Machine-learning estimates

Calculations on a rhombohedral Zn<sub>4</sub>Co<sub>11</sub>Ge<sub>5</sub>(0001) slab (R-3m) with ML-r²SCAN yield an O adsorption energy (r2SCAN) of 0.16 eV.